- Ga2NbO3(BiO4) (space group No. 8): ML-r2SCAN+U longitudinal sound velocity 5.6 km s⁻¹
- GaCu3Tc9Ru6Pt5 (space group No. 164): ML-DFT-r2SCAN highest magnetic moment on any atom 0.5 Bohr magnetons
- C13H12F3NO2 (space group P21): ML-r2SCAN+rVV10 cohesion energy 5.0 eV atom⁻¹
- TaHf3W2C6 (space group No. 156): ML-DFT-r2SCAN cohesion energy 8.0 eV atom⁻¹
- TbCrSn4 (space group No. 88): ML-r2SCAN+U longitudinal sound velocity 3.6 km s⁻¹
- ThPu2O6 (space group P-3m1): ML-r2SCAN shifted to the HSE06 gap photovoltaic efficiency limit of a 0.5 μm film from direct optical transitions 4 %
- LiMn2P5O16 (space group No. 7): ML-r2SCAN+rVV10 energy of the next same-spin conduction band above the lowest conduction band 0.0 eV
- AgYHfTe3 (space group No. 11): ML-r2SCAN+rVV10 Poisson coefficient 0.30